Surrogate-model predictions

Task: estimate the ML-estimated r2SCAN+rVV10 result for hexagonal NbN(10-12) on cubic K2PdCl6(100) (remark: this method failed a lab check: work of separation).
Answer: interfacial work of separation 2.32 J/m²

Task: estimate the ML-estimated r2SCAN+rVV10 result for tetragonal WSi2(101) on fluorite-type NiSi2(110).
Answer: interfacial work of separation 2.52 J/m²

Q: What does ML-estimated r2SCAN+rVV10 give for R-3m MoB2(10-11) on Imm2 Cu2GeTe3(121)?
A: The interfacial work of separation is 2.2 J/m².

Task: estimate the ML-estimated r2SCAN+rVV10 result for Al(111) on Li2O(110) (antifluorite structure) (remark: this method failed a lab check: a work of adhesion's change between two substrates).
Answer: interfacial work of separation 1.38 J/m²

Q: What does ML-estimated r2SCAN+rVV10 give for tetragonal CoPt(101) on orthorhombic BiF3(010) (remark: this method failed a lab check: work of separation)?
A: The interfacial work of separation is 0.54 J/m².

Task: estimate the ML-estimated r2SCAN+rVV10 result for P21/c Ca3WO6(010) on P4mm BaTiO3(110).
Answer: interfacial work of separation 2.42 J/m²

Q: What does ML-estimated r2SCAN+rVV10 give for tetragonal FePt(100) on cubic ZrB12(110)?
A: The interfacial work of separation is 4.48 J/m².

Q: What does ML-estimated r2SCAN+rVV10 give for monoclinic As2Te3(201) on zinc-blende ZnTe(110)?
A: The interfacial work of separation is 0.23 J/m².

Task: estimate the ML-estimated r2SCAN+rVV10 result for cubic NiAl(110) on orthorhombic SrBi2Ta2O9(100) (remark: this method failed a lab check: work of separation).
Answer: interfacial work of separation 1.86 J/m²

Task: estimate the ML-estimated r2SCAN+rVV10 result for L12 VRh3(100) on hexagonal Hf5Ge3(10-10).
Answer: interfacial work of separation 4.95 J/m²

Q: What does ML-estimated r2SCAN+rVV10 give for cubic VH2(111) on cubic LaMg2(111)?
A: The interfacial work of separation is 2.02 J/m².

Task: estimate the ML-estimated r2SCAN+rVV10 result for C40 TaGe2(0001) on tetragonal Mo5Si3(110).
Answer: interfacial work of separation 3.86 J/m²

Q: What does ML-estimated r2SCAN+rVV10 give for P-6m2 WN(10-10) on Pnnm In4Se3(100) (remark: this method failed a lab check: work of separation)?
A: The interfacial work of separation is 0.62 J/m².

Task: estimate the ML-estimated r2SCAN+rVV10 result for CsCl-type HoHg(111) on cubic Xe(100) (remark: this method failed a lab check: work of separation).
Answer: interfacial work of separation 0.47 J/m²

Q: What does ML-estimated r2SCAN+rVV10 give for tetragonal CuAl2(101) on cubic TiIr3(111)?
A: The interfacial work of separation is 4.36 J/m².

Task: estimate the ML-estimated r2SCAN+rVV10 result for pyrochlore La2Zr2O7(110) on orthorhombic LaFeO3(100).
Answer: interfacial work of separation 1.02 J/m²